Properties predicted by machine learning for known or invented materials (not calculations):

ML-r2SCAN meta-GGA run on intermetallic LaYZnAl (F-43m, no. 216), (111) slab finished: surface energy = 1.14 J m-2
ML-r2SCAN meta-GGA run on strontium rhodium gold nitride (Sr2RhAuN) (P4/mmm, no. 123), (111) slab finished: surface energy = 0.86 J m-2
ML-DFT (PBEsol) run on intermetallic ErIr2Ag (P4/mmm, no. 123), (101) slab finished: surface energy = 1.79 J m-2
ML-r2SCAN meta-GGA run on gallium oxide (Ga5O) (C2/c, no. 15), (111) slab finished: surface energy = 0.46 J m-2
ML-r2SCAN meta-GGA run on scandium terbium oxide (Sc3TbO6) (R-3, no. 148), (11-26) slab finished: surface energy = 1.37 J m-2
ML-r2SCAN meta-GGA run on beryllium platinum selenide (BePtSe3) (R3m, no. 160), (11-23) slab finished: surface energy = 0.61 J m-2
ML-r2SCAN meta-GGA run on Ga4Si6BiSb7As2 (P1, no. 1), (102) slab finished: surface energy = 0.64 J m-2
ML-r2SCAN meta-GGA run on Mg4TiGe3O12 (R-3, no. 148), (11-23) slab finished: surface energy = 1.42 J m-2
ML-r2SCAN+rVV10 run on Ge2Mo2O (P-3m1, no. 164), (0001) slab finished: surface energy = 0.42 J m-2
ML-r2SCAN meta-GGA run on La2Tl3B20Mo3W2 (Pbam, no. 55), (100) slab finished: surface energy = 0.98 J m-2
ML-r2SCAN meta-GGA run on copper titanium tantalum oxide (Cu3Ti2Ta2O12) (C2/m, no. 12), (110) slab finished: surface energy = 1.17 J m-2
ML-r2SCAN meta-GGA run on zirconium tin oxide (Zr3SnO8) (P-43m, no. 215), (210) slab finished: surface energy = 1.49 J m-2